Values estimated by a neural network (not simulated directly).

formula & space group & system & method & ionization potential [eV] \\
\hline
Fe3MoO6 & C2/m & (001) surface & ML-r²SCAN+U & 4.95 \\